Estimated by a model fitted to DFT

Within ML-predicted r2SCAN+rVV10, C2/m TaAs2(10-1) on Fm-3m Rb2O(100) (remark: this method failed a lab check: work of separation) is found to have a work of separation W_sep of 0.6 J m-2. Within ML-predicted r2SCAN+rVV10, Fm-3m Ag(111) on Fm-3m NaF(100) (remark: this method failed a lab check: work of separation) is found to have a work of separation W_sep of 0.4 J m-2. P63/mmc TaS2(0001) on Fm-3m Rb2PtCl6(111) was studied in ML-predicted r2SCAN+rVV10 (remark: this method failed a lab check: work of separation), where its work of separation W_sep equals 0.3 J m-2. rutile RuO₂ (110)/monoclinic Sc₂Si₂O₇ (010) was studied in ML-predicted r2SCAN+rVV10 (remark: this method failed a lab check: work of separation), where its work of separation W_sep equals 1 J m-2. cubic RuAl (100)/orthorhombic ThSe₂ (101) was studied in ML-predicted r2SCAN+rVV10 (remark: this method failed a lab check: work of separation), where its work of separation W_sep equals 2.8 J m-2. cubic Ba₃SnO (111)/cubic Li₂Te (111) was studied in ML-predicted r2SCAN+rVV10 (remark: this method failed a lab check: work of separation), where its work of separation W_sep equals 0.9 J m-2. Within ML-predicted r2SCAN+rVV10, tetragonal Y₂BiO₂ (001)/cubic YB₁₂ (100) is found to have a work of separation W_sep of 3.4 J m-2. Within ML-predicted r2SCAN+rVV10, Pnma NdScO3(001) on P43212 Cu2S(101) is found to have a work of separation W_sep of 1 J m-2. Cmcm YSi(001) on F-43m CuCl(110) was studied in ML-predicted r2SCAN+rVV10 (remark: this method failed a lab check: work of separation), where its work of separation W_sep equals 2.1 J m-2. Fm-3m TiC(100) on I4/mmm In(110) was studied in ML-predicted r2SCAN+rVV10, where its work of separation W_sep equals 1.2 J m-2. fcc Co (100)/hexagonal ZrNi₃ (10-11) was studied in ML-predicted r2SCAN+rVV10, where its work of separation W_sep equals 4 J m-2. Within ML-predicted r2SCAN+rVV10, P-3m1 HfS2(0001) on Pnma GdScO3(100) is found to have a work of separation W_sep of 0.5 J m-2.